At the ML-r2SCAN+rVV10 level, the (101) facet of monoclinic CaBi2Se4 in No. 6 shows an IP of 5.43 eV.

At the ML-r2SCAN+D4 level, the (100) facet of orthorhombic Sc3NO3 in No. 62 shows an IP of 4.75 eV.

According to ML-r2SCAN+rVV10, the (011) surface of Ce4O4Br3Cl in Amm2 has an IP of 3.65 eV.

According to ML-r2SCAN meta-GGA, the (010) facet of monoclinic strontium dioxide in No. 8 has an IP of 3.76 eV.

At the ML-r2SCAN meta-GGA level, the (011) surface of Al4InAg2Au3S10 in P21/c shows an IP of 5.82 eV.

According to ML-r2SCAN meta-GGA, the (010) facet of orthorhombic K2PdSb2 in No. 63 has an IP of 2.67 eV.

At the ML-r2SCAN meta-GGA level, the (103) facet of orthorhombic Sr9La6Al6Tc4O35 in No. 71 shows an IP of 3.87 eV.

According to ML-r2SCAN+rVV10, the (110) facet of cubic TiRuTe in No. 216 has an IP of 4.07 eV.

According to ML-r2SCAN meta-GGA, the (001) facet of monoclinic CdGa4SnSi3O15 in No. 11 has an IP of 7.73 eV.

According to ML-r2SCAN meta-GGA, the (001) facet of monoclinic zinc metagermanate in No. 15 has an IP of 6.91 eV.

According to ML-r2SCAN+rVV10, the (110) facet of orthorhombic FrH2SbO4 in No. 43 has an IP of 5.97 eV.

According to ML-r2SCAN+rVV10, the (100) facet of monoclinic Al3N2O2F11 in No. 15 has an IP of 8.23 eV.

According to ML-r2SCAN+rVV10, the (114) facet of tetragonal HgAl2Te4 in No. 121 has an IP of 5.58 eV.

According to ML-r2SCAN meta-GGA, the (100) surface of GdY3Ga4O12 in C2/m has an IP of 6.13 eV.

According to ML-r2SCAN+rVV10, the (100) facet of monoclinic CsNbGeO5 in No. 14 has an IP of 5.55 eV.

At the ML-r2SCAN+rVV10 level, the (100) surface of Be2HfO4 in C2/m shows an IP of 6.99 eV.

According to ML-r2SCAN+rVV10, the (001) facet of tetragonal CaHfN2 in No. 129 has an IP of 3.08 eV.

At the ML-r2SCAN meta-GGA level, the (110) facet of orthorhombic CuCaBS3 in No. 20 shows an IP of 5.26 eV.

At the ML-r2SCAN meta-GGA level, the (110) facet of orthorhombic AgHgPO4 in No. 74 shows an IP of 6.24 eV.

According to ML-r2SCAN meta-GGA, the (010) facet of orthorhombic SrBi2Sc2O7 in No. 40 has an IP of 5.43 eV.

At the ML-r2SCAN+rVV10 level, the (010) facet of orthorhombic ScAlTe3 in No. 36 shows an IP of 5.49 eV.

At the ML-r2SCAN meta-GGA level, the (112) facet of orthorhombic samarium tantalum oxynitride in No. 19 (remark: 4f levels left out) shows an IP of 5.29 eV.

According to ML-r2SCAN meta-GGA, the (001) facet of orthorhombic TlGeI3 in No. 62 has an IP of 5.72 eV.

According to ML-r2SCAN meta-GGA, the (101) facet of monoclinic Ba3Ca3Ag2Cl2O14 in No. 4 has an IP of 4.34 eV.